Surrogate-model predictions

Formula & Theory & Remark & Result \\
\hline
Fddd SrN$_6$(011)/I$\bar{4}$2d CuGaSe$_2$(101) interface & ML-r²SCAN+rVV10 & - & separation work 0.4 J m⁻² \\
Im$\bar{3}$m Nb(110)/Fm$\bar{3}$m PbTe(110) interface & ML-r²SCAN+rVV10 & this method failed a lab check: work of separation & separation work 1.9 J m⁻² \\
Fm-3m ScSb(100) on P63/mmc Zr(10-11) & ML-r²SCAN+rVV10 & - & separation work 2.5 J m⁻² \\
Sr(001) bonded to LiF(001) & ML-r²SCAN+rVV10 & this method failed a lab check: a work of adhesion's change between two substrates & ideal work of separation (W$_{sep}$) 0.2 J m⁻² \\
P6$_3$/mmc Ru$_2$B$_3$(10$\bar{1}$0)/P4/mbm Mo$_3$B$_2$(110) interface & ML-r²SCAN+rVV10 & - & separation work 5.6 J m⁻² \\
Cmcm V2B3(010) on Cmcm CaTi2O4(001) & ML-r²SCAN+rVV10 & - & separation work 3.1 J m⁻² \\
R$\bar{3}$m KErS$_2$(10$\bar{1}$1)/Pna2$_1$ ZnCl$_2$(110) interface & ML-r²SCAN+rVV10 & - & separation work 0.7 J m⁻² \\
Fm$\bar{3}$m Co(100)/Pm$\bar{3}$m PrCd(110) interface & ML-r²SCAN+rVV10 & - & separation work 3.1 J m⁻² \\
P-3m1 Ba5Ta4O15(0001) on P-3m1 CaMg2As2(0001) & ML-r²SCAN+rVV10 & - & separation work 0.8 J m⁻² \\
I4/mcm W$_5$Si$_3$(100)/Fm$\bar{3}$m CdO(100) interface & ML-r²SCAN+rVV10 & this method failed a lab check: work of separation & separation work 2.5 J m⁻² \\
P4$_2$/ncm AuI(001)/I$\bar{4}$m2 KGa$_3$(112) interface & ML-r²SCAN+rVV10 & - & separation work 0.4 J m⁻² \\
Fm-3m Al(110) on Pnnm InS(010) & ML-r²SCAN+rVV10 & this method failed a lab check: work of separation & separation work 1.2 J m⁻² \\
R$\bar{3}$m LaCuO$_2$(01$\bar{1}$2)/Pna2$_1$ ZnCl$_2$(110) interface & ML-r²SCAN+rVV10 & - & separation work 0.7 J m⁻² \\
P6$_3$/mcm Ta$_5$N$_6$(0001)/R$\bar{3}$m NiCl$_2$(0001) interface & ML-r²SCAN+rVV10 & this method failed a lab check: work of separation & separation work 0.9 J m⁻² \\
Fm-3m Ag(100) on P63/mcm Y5Ge3(0001) & ML-r²SCAN+rVV10 & - & separation work 2.1 J m⁻² \\
Fd-3m Ge(110) on I-42d AgAlS2(101) & ML-r²SCAN+rVV10 & - & separation work 1.1 J m⁻² \\